Estimates for ideal, clean interfaces

1. Cu<sub>2</sub>HgSiTe<sub>4</sub> (001) grown on InGaSb<sub>2</sub> (112) [zincblende (110)]: ML-r2SCAN+rVV10 work of separation 0.39 J/m2
2. ScPd<sub>3</sub> (100) grown on CoPt (001): ML-r2SCAN+rVV10 work of separation 3.64 J/m2
3. ZrIr<sub>3</sub> (111) grown on NbGa<sub>3</sub> (101): ML-r2SCAN+rVV10 work of separation 4.18 J/m2
4. P63/mcm Ti5Si3(10-10) on F-43m BeSe(110): ML-r2SCAN+rVV10 (remark: this method failed a lab check: work of separation) work of separation 1.86 J/m2
5. TiW (111) [bcc (111)] grown on YB<sub>12</sub> (111): ML-r2SCAN+rVV10 work of separation 5.29 J/m2
6. NdS (100) grown on CuAlTe<sub>2</sub> (001): ML-r2SCAN+rVV10 (remark: this method failed a lab check: work of separation) work of separation 0.85 J/m2
7. MoP (10-10) grown on Os (10-11): ML-r2SCAN+rVV10 work of separation 4.56 J/m2
8. TaSi<sub>2</sub> (0001) grown on CuTe (001): ML-r2SCAN+rVV10 work of separation 1.2 J/m2
9. Pb (110) grown on TiAl<sub>3</sub> (101): ML-r2SCAN+rVV10 work of separation 1.84 J/m2
10. Rh (110) grown on NbRu (111): ML-r2SCAN+rVV10 work of separation 6.09 J/m2
11. VH<sub>2</sub> (111) grown on TaMoN (001): ML-r2SCAN+rVV10 work of separation 1.65 J/m2
12. Pm-3m CsHgF3(100) on Pnma GeS(100): ML-r2SCAN+rVV10 work of separation 0.6 J/m2
13. K (110)/MgO (001) stack: ML-r2SCAN+rVV10 (remark: this method failed a lab check: a work of adhesion's change between two substrates) work of separation 0.23 J/m2
14. WSi<sub>2</sub> (101) grown on CaMg<sub>2</sub>Sb<sub>2</sub> (10-11): ML-r2SCAN+rVV10 (remark: this method failed a lab check: work of separation) work of separation 1.13 J/m2
15. Fm-3m Ni(111) on Fddd InOF(100): ML-r2SCAN+rVV10 (remark: this method failed a lab check: work of separation) work of separation 1.63 J/m2
16. Fddd TiSi2(010) on P-3m1 La2O2Se(0001): ML-r2SCAN+rVV10 (remark: this method failed a lab check: work of separation) work of separation 1.15 J/m2
17. ScNi<sub>2</sub> (111) grown on LuNiSb (110): ML-r2SCAN+rVV10 (remark: this method failed a lab check: work of separation) work of separation 2.87 J/m2
18. ScVO<sub>4</sub> (101) grown on HfSiO<sub>4</sub> (101): ML-r2SCAN+rVV10 work of separation 3 J/m2
19. Fm-3m Cs2PbCl6(111) on P-3m1 MgI2(0001): ML-r2SCAN+rVV10 work of separation 0.19 J/m2
20. R-3m RbLuS2(10-11) on Immm CsO(011): ML-r2SCAN+rVV10 work of separation 0.4 J/m2
21. PdTe<sub>2</sub> (0001) grown on cubic CdS (111)A: ML-r2SCAN+rVV10 (remark: this method failed a lab check: work of separation) work of separation 0.43 J/m2
22. P-3m1 CaZn2P2(10-11) on P63mc AlN(10-10): ML-r2SCAN+rVV10 work of separation 1.22 J/m2
23. RuAl(110) on Ti-ended Ti5Si3(10−11) (Mn5Si3 structure): ML-r2SCAN+rVV10 (remark: this method has passed no lab check, and failed one on pairs that react) work of separation 4.11 J/m2
24. I4/mmm Pt2Si(101) on I4/m Ba2CaWO6(110): ML-r2SCAN+rVV10 (remark: this method failed a lab check: work of separation) work of separation 1.34 J/m2